crystal  symmetry  system  functional  remark  VBM depth below vacuum [eV]
Gd2NiPtO6  P21/c  (010) surface, from the bulk band edges  ML-r²SCAN  -  5.8
K<sub>2</sub>Mo<sub>3</sub>S<sub>4</sub>  R-3, No. 148  (11-26)-oriented surface, from the bulk band edges  ML-HSE06  -  4.2
Zn<sub>5</sub>Sn<sub>4</sub>Ta<sub>2</sub>O<sub>18</sub>  R-3, No. 148  (0001)-oriented surface, from the bulk band edges  ML-HSE06  -  7.9
Mg<sub>2</sub>Ni<sub>3</sub>O<sub>8</sub>  C2/m, No. 12  (310)-oriented surface, from the bulk band edges  ML-HSE06  -  8.0
AlTaO<sub>4</sub>  C2/m, No. 12  (111)-oriented surface, from the bulk band edges  ML-HSE06  -  8.4
Zn<sub>2</sub>Ti<sub>2</sub>O<sub>5</sub>  P2<sub>1</sub>/m, No. 11  (10-3)-oriented surface, from the bulk band edges  ML-HSE06  -  4.6
NaScCl<sub>4</sub>  P2/c, No. 13  (110)-oriented surface, from the bulk band edges  ML-HSE06  -  8.9
BaAgTeF  P4/nmm, No. 129  (102)-oriented surface, from the bulk band edges  ML-HSE06  -  4.4
wurtzite-stannite Ag<sub>2</sub>HgSnS<sub>4</sub>  -  (010)-oriented surface, from the bulk band edges  ML-HSE06  -  6.0
RaBa(O<sub>2</sub>)<sub>2</sub>  Pnma, No. 62  (100)-oriented surface, from the bulk band edges  ML-HSE06  -  4.8
HgPdF<sub>5</sub>  C2/c, No. 15  (010)-oriented surface, from the bulk band edges  ML-r²SCAN+rVV10  -  7.8
RbErTe2  R-3m  (0001) surface, from the bulk band edges  ML-r²SCAN+rVV10  4f levels left out  1.7
Ba<sub>2</sub>SrPbSe<sub>4</sub>  Cm, No. 8  (51-2)-oriented surface, from the bulk band edges  ML-HSE06  -  4.7
Cu<sub>2</sub>Nb<sub>2</sub>O<sub>7</sub>  Fdd2, No. 43  (110)-oriented surface, from the bulk band edges  ML-HSE06  -  8.3
Rb<sub>2</sub>CaCeO<sub>4</sub>  P2/m, No. 10  (102)-oriented surface, from the bulk band edges  ML-HSE06  -  4.4
AgCaPS<sub>4</sub>  Pna2<sub>1</sub>, No. 33  (100)-oriented surface, from the bulk band edges  ML-HSE06  -  6.6
SrZn<sub>4</sub>Se<sub>5</sub>  P2<sub>1</sub>3, No. 198  (100)-oriented surface, from the bulk band edges  ML-r²SCAN  -  5.4
LaNb<sub>3</sub>Se<sub>6</sub>  P6<sub>3</sub>/mcm, No. 193  (0001)-oriented surface, from the bulk band edges  ML-r²SCAN  -  2.2
SrLa<sub>2</sub>NiTe<sub>5</sub>  Pnma, No. 62  (110)-oriented surface, from the bulk band edges  ML-r²SCAN  -  4.8
Cu<sub>2</sub>Pd<sub>3</sub>O<sub>8</sub>  P-1, No. 2  (011)-oriented surface, from the bulk band edges  ML-HSE06  -  7.6
Ca(OH)Br  Pnma  (100) surface, from the bulk band edges  ML-r²SCAN+rVV10  -  7.0
Mn<sub>2</sub>V<sub>3</sub>NO<sub>12</sub>  R3, No. 146  (3-1-21)-oriented surface, from the bulk band edges  ML-HSE06  -  8.4
Al<sub>2</sub>Se<sub>3</sub>  Imm2, No. 44  (010)-oriented surface, from the bulk band edges  ML-HSE06  -  6.3
In<sub>6</sub>AlAs<sub>7</sub>  R3, No. 146  (3-2-12)-oriented surface, from the bulk band edges  ML-HSE06  -  5.3
RhS<sub>6</sub>F<sub>2</sub>  P-1, No. 2  (011)-oriented surface, from the bulk band edges  ML-r²SCAN+rVV10  -  5.9
PbScO<sub>3</sub>F  Pnma, No. 62  (011)-oriented surface, from the bulk band edges  ML-HSE06  -  8.2
FeScWO<sub>6</sub>  P-31c, No. 163  (0001)-oriented surface, from the bulk band edges  ML-HSE06  -  9.2
inverse spinel NiGa<sub>2</sub>O<sub>4</sub>  Imma, No. 74  (011)-oriented surface, from the bulk band edges  ML-HSE06  -  5.9
Mg3Ge2O7  I4/mmm  (001) surface, from the bulk band edges  ML-r²SCAN  -  6.1
LuBi<sub>3</sub>O<sub>6</sub>  R-3, No. 148  (0001)-oriented surface, from the bulk band edges  ML-HSE06  -  5.0
CaBeZn<sub>2</sub>Se<sub>4</sub>  I-42m, No. 121  (001)-oriented surface, from the bulk band edges  ML-HSE06  -  6.2
LaCo<sub>3</sub>Sb<sub>4</sub>Pd<sub>4</sub>O<sub>24</sub>  P-31c, No. 163  (2-1-14)-oriented surface, from the bulk band edges  ML-HSE06  -  8.1